Task: estimate the ML-HSE06+SOC result for GaAs/GaAs on GaAs(110) (remark: this method failed a lab check).
Answer: valence band lineup (first layer measured from the second layer) 0.00 eV

Q: What does ML-r2SCAN meta-GGA give for non-crystalline Te-Al-Zn-O (cation ratio Te:Al:Zn = 79:11:10) (remark: a learned potential made the glass)?
A: The ε(0) is 18.6.

Q: What does ML-r2SCAN+rVV10 with HSE06 band edges give for tetragonal LaOCl(001) grown on trigonal BaMg2Bi2(10-11)?
A: The valence band lineup (LaOCl measured from BaMg2Bi2) is -4.84 eV.

Q: What does ML-r2SCAN+U give for Ruddlesden-Popper Nd4Ni3O10 in P21/c, No. 14?
A: The ΔH_f is -2.67 eV/atom.

Q: What does ML-r2SCAN meta-GGA give for Ca6 H1 N1 Si2 in P21/c, No. 14?
A: The electron band mass is 0.39 m_e.

Task: estimate the ML-HSE06+SOC result for the interface of In0.375Ga0.625As0.8125Sb0.1875 with AlSb0.8125As0.1875 on In0.625Al0.375As(001) (remark: this method failed a lab check).
Answer: valence band lineup (In0.375Ga0.625As0.8125Sb0.1875 measured from AlAs0.1875Sb0.8125) -0.02 eV

Task: estimate the ML-r2SCAN+rVV10 with HSE06 band edges result for the 1L SnSe2/Zn(10-10) interface (remark: this method failed a lab check).
Answer: n-SBH 0.06 eV

Q: What does ML-r2SCAN meta-GGA give for Na2Sc(CO3)(PO4) in P63mc?
A: The electronic contribution to the dielectric constant is 2.57.

Task: estimate the ML-r2SCAN meta-GGA result for Eu1 F4 Li1 in P-1, No. 2 (T = 300 K).
Answer: isotope-pure lattice thermal conductivity (LTC) 2.56 W m⁻¹ K⁻¹

Task: estimate the ML-r2SCAN+rVV10 with HSE06 band edges result for monolayer WSSe (S side down) on Zn(0001) (remark: this method failed a lab check).
Answer: n-SBH 0.37 eV

Task: estimate the ML-r2SCAN meta-GGA result for a Hf3Y/a-HfO2 gate stack (remark: a learned potential made the glass; this method failed a lab check).
Answer: effective work function (EWF) 3.35 eV

Q: What does ML-r2SCAN+rVV10 give for As3 Ir1 Rb1 S8 (11-20) in R3c, No. 161?
A: The E_vac − E_F is 5.20 eV.

Q: What does ML-r2SCAN with HSE06 band edges give for the oxygen self-interstitial (O_i) in K1 O6 Rb1 V2 in C2/c, No. 15 (at the defect's most favorable μ limit) (remark: further charges may be stable)?
A: The midgap formation energy is 1.90 eV.

Task: estimate the ML-r2SCAN meta-GGA result for La2 Mn1 Zn3 in Imm2, No. 44.
Answer: modulus of rigidity (G) 18.0 GPa

Q: What does ML-r2SCAN with HSE06's shift give for amorphous Hf55Al31Au14 oxynitride with 47% N (remark: a learned potential made the glass; this method failed a lab check)?
A: The estimated optical band gap E_g from the Tauc plot is 3.27 eV.

Task: estimate the ML-r2SCAN+rVV10 result for amorphous Lu69B31 oxynitride with 63% N (remark: a learned potential made the glass).
Answer: modulus of elasticity 114 GPa

Q: What does ML-r2SCAN+D3 give for non-crystalline As-S-Se-Ge (35 at.% S, 17 at.% Se and 9 at.% Ge, balance As) (remark: a learned potential made the glass)?
A: The formation energy per atom is -0.08 eV/atom.

Q: What does ML-r2SCAN meta-GGA give for the dilute limit of Cu doping in hafnium in P63/mmc, No. 194?
A: The enthalpy of solution from the pure element is 0.66 eV.

Q: What does ML-r2SCAN meta-GGA give for non-crystalline aluminum lanthanum silicon tantalum oxide (Al0.37La0.25Si0.25Ta0.13O1.755) (remark: a learned potential made the glass)?
A: The estimated bandgap energy with band tails included is 4.23 eV.

Q: What does ML-r2SCAN meta-GGA give for CdSnSeO6 in P312?
A: The isotopically pure average lattice thermal conductivity at 300 K (r2SCAN, BTE) is 7.8 W m⁻¹ K⁻¹.

Q: What does ML-r2SCAN+rVV10 with HSE06 band edges give for Fm-3m TaC(100) on C2/c Ta2O5(110) (remark: this method failed a lab check)?
A: The n-SBH is 0.92 eV.

Task: estimate the ML-r2SCAN meta-GGA result for Ca6 Co1 N5 in P63/mcm, No. 193.
Answer: modulus of rigidity (G) 38.5 GPa

Q: What does ML-r2SCAN meta-GGA give for amorphous Fe63P17Hf20 (remark: a learned potential made the glass)?
A: The density (d) is 9.31 g cm⁻³.

Q: What does ML-r2SCAN meta-GGA give for N3 Ta1 Zn2 (20-1) in C2/c, No. 15 (from the bulk band edges)?
A: The VBM depth below vacuum is 5.28 eV.

Q: What does ML-r2SCAN+rVV10 give for the (001) surface of Tl3PbBi in C2/m?
A: The E_vac − E_F is 3.74 eV.

Q: What does ML-r2SCAN+rVV10 give for the Bi(0001)–ZnTiO3(10−14) (ilmenite structure) interface (remark: this method failed a lab check)?
A: The interface separation energy is 0.37 J/m2.

Q: What does ML-HSE06 hybrid DFT give for a phosphorus vacancy (V_P) in magnesium germanium phosphide in I-42d, No. 122 (remark: further charges may be stable)?
A: The (0/-) defect level above the top of the valence band is 1.09 eV.

Q: What does ML-HSE06 hybrid DFT give for Be3 Ge3 O12 Te1 Zn4 in P-43n, No. 218?
A: The electronic contribution to the dielectric constant is 3.33.

Q: What does ML-r2SCAN meta-GGA give for N4 Sn1 Sr2 Ti1 in Pmn21, No. 31?
A: The clamped-ion permittivity ε_∞ computed with the r2SCAN functional is 5.76.

Q: What does ML-r2SCAN meta-GGA give for a film of MoAl5 on Si(111)?
A: The γ_int is 1.15 J/m2.

Task: estimate the ML-r2SCAN meta-GGA result for the a-SiO2/a-HfO2 heterostructure with a ternary oxide interlayer of 50 cation% C and 50 cation% P (remark: a learned potential made the glass; this method failed a lab check; the HfO2 is largely crystalline).
Answer: gate threshold voltage shift -0.577 V

Task: estimate the ML-r2SCAN meta-GGA result for a neutral scandium vacancy (V_Sc) in O2 Sc2 Se1 in P63/mmc, No. 194 (under scandium-rich conditions).
Answer: E_f 8.77 eV